Output of a DFT surrogate for known or invented materials (not first-principles results).

[ML-r2SCAN+rVV10] ZrHfSiO6 (space group Pna2_1): ΔE_f = -3.5 eV per atom